formula  symmetry  functional  elastic constant C33 [GPa]
S18H18N8Ca  P-1, #2  ML-r²SCAN+rVV10  25
LaCrO4(OH)  P21/c, #14  ML-r2SCAN  114
Ba3Sc2O5Te  P4/mmm  ML-r2SCAN  106
KP8  Fddd  ML-r2SCAN  33
BaSbO4  Cmmm, #65  ML-r²SCAN+U  221
Be3Zn12Sb10As8  P21  ML-r²SCAN+rVV10  113
Sc3Au2Zn3  P-62m, #189  ML-r2SCAN  107
zirconium fluoride (ZrF4)  C2/c, #15  ML-r2SCAN  211
YZrPt  Pnma, #62  ML-r2SCAN  155
V3Cr6Cu4Ge2Pt37  P4/mmm, #123  ML-r2SCAN  322
CuGe6O2Br4  P212121, #19  ML-r2SCAN  29
Ca2Co3O8  P-1, #2  ML-r²SCAN+U  227